Estimated by a model fitted to DFT

bixbyite In2O3, Ca_In-Ca_In complex
functional: ML-estimated HSE06
remark: shallow levels aren't counted
position of the 0/-1 level above the VBM: 1.18 eV

rutile GeO2 (P42/mnm), Na interstitial beside a Sb_Ge substitution
functional: surrogate HSE06
binding energy with the Fermi level at the valence band's top: -0.36 eV

silicon, Au substituting for Si directly beside an interstitial Cu atom
functional: surrogate HSE06
fixed-charge binding energy (q = 0): 0.87 eV

3C-SiC, F interstitial adjacent to the C-on-Si substitution
functional: ML-predicted HSE06
binding energy (positive if they attract) (Fermi level at the valence band's top): 1.24 eV

germanium, C_Ge-Ge_i pair
functional: ML-HSE06
neutral binding energy: 1.18 eV

bixbyite Y2O3, first-neighbour pair formed by one F atom in an interstitial position and Ga at a site normally held by Y
functional: estimated HSE06
remark: shallow levels aren't counted
-1/-3 charge-state transition energy above the VBM: 5.3 eV

alpha-Al2O3 (R-3c), Si on O's site next to Zn on Al's site
functional: ML-predicted HSE06
remark: shallow levels aren't counted
ε(-2/-3) referenced to the valence band edge: 5.5 eV

LiTaO3, Si(i) [+4], rhombohedral
functional: estimated HSE06
activation energy for migration: 2.56 eV